However they are worded, all statements below give machine-learned estimates of the named method's results, not calculations or measurements. Some random noise has been added.

Applied to the (Al_Si + Ga_Si) complex in disilicon dinitride oxide (Cmc2₁), ML-predicted HSE06 hybrid DFT gives the binding energy E_b (neutral defects, positive means attraction) as about 1.04 eV.
The ML-predicted r2SCAN meta-GGA data give the interface segregation energy (lowest-energy interface site minus semiconductor bulk site) for the Ta_i defect in the interfacial region of Cu/Si(001) (remark: an idealized interface) as -1.5 eV.
For the lithium-antimony pair (LiZn–SbS) in cubic ZnS, we find the ML-predicted HSE06 hybrid DFT binding energy (positive if they attract) (between neutral defects) to be about 0.87 eV.
ML-predicted r2SCAN meta-GGA | K(110) bonded to FeB-type TiSi(001) with S at 2.57 monolayer coverage in between (remark: not checked against measurements) | relaxed interfacial work of separation | 1.65 J m-2
ML-predicted r2SCAN meta-GGA | interstitial W at the Cr3Si/Si(110) interface (remark: an idealized interface) | segregation energy per atom (most stable interface position minus a position inside the semiconductor) | about -3.2 eV
With the ML-predicted HSE06 hybrid DFT functional, the binding energy (positive if they attract) (between neutral defects) for the Ca(Si)–P(O) center in sinoite (Si2N2O) works out to 2.0 eV.
We report the ML-predicted HSE06 hybrid DFT pair binding energy (neutral defects, positive = bound) for the complex formed by a Zn dopant on a Ge site and a La dopant on a Si site in zinc-blende Si0.5Ge0.5 (F-43m, atomically ordered alloy) as 1.4 eV.
